Estimated by a model fitted to DFT

crystal & space group & system & functional & result \\
\hline
sapphire (aluminium oxide) & - & Li atom occupying an Al lattice site neighboring a N atom occupying an O lattice site & surrogate HSE06 hybrid DFT & binding energy E$_b$ (positive means attraction) for $\mathrm{Li_{Al}}$[0] + $\mathrm{N_{O}}$[2+] ⇌ ($\mathrm{Li_{Al}}$-$\mathrm{N_{O}}$)[2+] 3.73 eV \\
polar orthorhombic hafnium dioxide & Pca2$_1$ & Be atom occupying a Hf lattice site neighboring an In atom occupying a Hf lattice site & estimated HSE06 hybrid DFT & binding energy E$_b$ (positive means attraction) for neutral defects 1.26 eV \\
4H-carborundum & - & Ge atom occupying a C lattice site neighboring a Si vacancy defect & ML-estimated HSE06 hybrid DFT & binding energy E$_b$ (positive means attraction) for $\mathrm{Ge_{C}}$[0] + $\mathrm{Vac_{Si}}$[0] ⇌ ($\mathrm{Ge_{C}}$-$\mathrm{Vac_{Si}}$)[0] 2.91 eV \\